# Predictions of a model fitted to DFT for known or invented materials

orthorhombic Al₄MnO₇ (No. 63) by ML-r²SCAN+U and HSE06 -> ion-clamped dielectric constant 2.65
monoclinic CrCdNaBr₆ (No. 15) by ML-r²SCAN+U -> me* 8.4 mₑ
Ru3Ir on amorphous ZrO2 by ML-r²SCAN (remark: a learned potential made the glass; this method failed a lab check) -> effective metal work function 4.55 eV
tetragonal GaInCuAgTe₄ (No. 82), N replacing Te by ML-r²SCAN+rVV10 with HSE06 band edges (remark: further charges may be stable) -> trap level Et − Ev (0/−) 0.02 eV
trigonal Ca₃S₅H₄ (No. 164) by ML-HSE -> predicted band gap Eg 4.21 eV
monoclinic La₄Si₃P₉Pd₂₄ (101̄) surface (No. 6) by ML-r²SCAN -> surface energy per unit area 1.15 J m-2
tetragonal MnF₂ (112) surface (No. 91), from the bulk band edges by ML-HSE -> IP 7.31 eV
rhombohedral GeSb₂S₄ (No. 160), vacancy on the Ge sublattice, under the most favorable growth conditions for the defect by ML-r²SCAN+rVV10 with HSE06 band edges (remark: further charges may be stable) -> formation energy (EF = Eg/2) -0.19 eV
BaCa2V2O8 (R-3) by ML-r²SCAN -> hole effective mass 4.7 mₑ
monoclinic ZnCdTe₂ (010) surface (No. 8), from the bulk band edges by ML-r²SCAN+rVV10 -> IP 5.39 eV
BiInO3 (Amm2) by ML-r²SCAN+rVV10 -> me* 0.58 mₑ
CoSi₂(111)/1L-WS₂ junction by ML-r²SCAN+rVV10 -> rigid work of separation 0.36 J m-2